Estimates for ideal, clean interfaces

formula  theory  remark  W_sep [J m-2]
V₃Si(100) grown on V₅Si₃(100)  ML-predicted r2SCAN+rVV10  -  5.04
LaPd₃(100) grown on TaS₂(0001)  ML-predicted r2SCAN+rVV10  -  2.09
I4/mmm NbGa3(112) on Fm-3m SrO(100)  ML-predicted r2SCAN+rVV10  this method failed a lab check: work of separation  1.17
TaB₂(101̄1) grown on Ti₂O(011̄1)  ML-predicted r2SCAN+rVV10  -  3.28
P6/mmm HfB2(0001) on P63mc ZnO(0001)A  ML-predicted r2SCAN+rVV10  this method failed a lab check: work of separation  4.32
ScAl₃(110) grown on SrSe(100)  ML-predicted r2SCAN+rVV10  this method failed a lab check: work of separation  0.64
Fd-3m LaRu2(111) on P-3m1 MgCl2(0001)  ML-predicted r2SCAN+rVV10  this method failed a lab check: work of separation  0.4
CoAl(111) grown on NbAs(101)  ML-predicted r2SCAN+rVV10  -  3.69
BaNiO₃(101̄0) grown on MgTi₂O₅(001)  ML-predicted r2SCAN+rVV10  -  0.91
Nb₄AlC₃(0001) grown on AlAs(110)  ML-predicted r2SCAN+rVV10  this method failed a lab check: work of separation  2.7
MgSiAs₂(101) grown on Li₂S(110)  ML-predicted r2SCAN+rVV10  -  0.68
Cs₂PtCl₆(100) grown on SiO₂(110) (I4̄2d)  ML-predicted r2SCAN+rVV10  -  0.8
Fm-3m DyH2(111) on Pm-3m TbMg(100)  ML-predicted r2SCAN+rVV10  -  1.54
Mo(111) grown on YCrO₃(110)  ML-predicted r2SCAN+rVV10  this method failed a lab check: work of separation  2.07
β-W(111) grown on Lu(0001)  ML-predicted r2SCAN+rVV10  -  4.61
AuSn(101̄0) grown on NaF(100)  ML-predicted r2SCAN+rVV10  this method failed a lab check: work of separation  0.27
I4/mmm VNi3(001) on Pnma PdGe(101)  ML-predicted r2SCAN+rVV10  -  3.67
ZrRh₃(111) grown on CoSn₂(100)  ML-predicted r2SCAN+rVV10  -  2.78
Co₃O₄(100) grown on InP(100)  ML-predicted r2SCAN+rVV10  -  2.39
P-6m2 TaN(10-10) on P4/nmm LaCuOSe(102)  ML-predicted r2SCAN+rVV10  this method failed a lab check: work of separation  1.23
BaMg₂P₂(0001) grown on CdBr₂(0001)  ML-predicted r2SCAN+rVV10  -  0.27
I-4 Cu2ZnSnS4(100) on P-4m2 Si3Ge(110) [diamond structure (100)]  ML-predicted r2SCAN+rVV10  -  1.32
P63/mmc Pt2Si3(10-10) on Pmn21 AgCu2PS4(010)  ML-predicted r2SCAN+rVV10  this method failed a lab check: work of separation  0.76
Nb₅Te₄(110) grown on NdHg(100)  ML-predicted r2SCAN+rVV10  -  1.8